Estimated by a model fitted to DFT

crystal	symmetry	system	functional	result
monoclinic HfO2	-	nearest-neighbour pair of the W-on-Hf substitution and substitutional W on the Hf site	estimated HSE06	binding energy (positive if they attract) (W_Hf(+2) + W_Hf(+2) → W_Hf–W_Hf(+4)) -0.59 eV
SiC	-	C-site Bi with an adjacent C vacancy with charge -2, 3C	ML-predicted r2SCAN	rate-limiting migration barrier 4.99 eV
wurtzite AlN	P63mc	substitutional tellurium on the nitrogen sublattice beside an As_N substitution	ML-HSE06	charge-conserving binding energy for As_N(+2) + Te_N(+1) → As_N–Te_N(+3) 0.15 eV